| crystal | space group | case | theory | remark | result |
|---|---|---|---|---|---|
| Na₃ReN₃(110) | P2₁/c | - | ML-r2SCAN meta-GGA | - | IP 2.53 eV |
| Rb₂SnAs₂(100) | Ibam | - | ML-r²SCAN+rVV10 | - | IP 2.83 eV |
| amorphous Si–Mg–B–O–N (31.8 at.% Si, 7 at.% Mg, 2.5 at.% B, 27.6 at.% O and 31.1 at.% N) | - | - | ML-r2SCAN meta-GGA | a learned potential made the glass | static k value 7.37 |
| Au₂Bi/InGaP₂(110) | - | - | ML-r²SCAN with HSE06 band edges | this method failed a lab check | n-type barrier height 1.04 eV |
| FrRbYGaCl₆ | P1̄ | - | ML-HSE06 hybrid DFT | - | clamped-ion dielectric permittivity ε(∞) 2.86 |
| SrY₂Zr₆N₉(21̄1̄2) | P3̄1m | - | ML-r2SCAN meta-GGA | - | workfunction 1.77 eV |
| DyZrSnBiTe₆ | R3̄ | Sb replacing Te (SbTe) | ML-r²SCAN+rVV10 with HSE06 band edges | further charges may be stable; 4f levels left out | (0/-) thermodynamic transition level above the valence band edge 0.00 eV |
| K₂GaFeAgCl₉ | P1̄ | - | ML-HSE06 hybrid DFT | - | estimated E_gap 2.32 eV |